Surrogate-model predictions for known or invented materials.

BiSnTc2KBr14 in No. 149 was studied in ML-r²SCAN+rVV10 shifted to the HSE06 gap, where its ordinary index n_o at 589 nm (E ⊥ c) equals 2.30.